These calculated values have been blurred a little, so none is exact.

The approximate HSE06 hybrid DFT prediction for the transition level below conduction band (+4/+2) of the silicon–vacancy complex (Si_{Zn}–V_{O}) in wurtzite zinc oxide (P63mc, #186) (remark: Si_Zn–v_O(+4) may not be converged) is 1.5 eV.
The short answer is that the approximate HSE06 hybrid DFT transition level below conduction band (-2/-4) for the gallium–lanthanum complex (Ga_{Hf}–La_{Zr}) in ordered Hf0.5Zr0.5O2 (Pc, #7, compositionally ordered alloy) (remark: some electrons of Ga_Hf–La_Zr(-4) may be the host's own; the host may rearrange around Ga_Hf–La_Zr(-4)) is about 0.3 eV.
According to approximate HSE06 hybrid DFT, the transition level below conduction band (+1/-1) for the tin–hydrogen complex (Sn_{Ge}–H_{i}) in diamond-cubic germanium equals about 0.74 eV.
The approximate HSE06 hybrid DFT result for the transition level below conduction band (+2/0) of the sulfur–vacancy complex (S_{O}–V_{O}) in wurtzite zinc oxide is about 0.6 eV.
For the transition level below conduction band (+4/+3) for the nitrogen–yttrium complex (N_{O}–Y_{Hf}) in baddeleyite-type hafnium oxide, the approximate HSE06 hybrid DFT value is 4.91 eV.
System: the carbon–phosphorus complex (C_{Si}–P_{Si}) in diamond cubic silicon; functional: approximate HSE06 hybrid DFT; transition level below conduction band (0/-1): -0.07 eV.
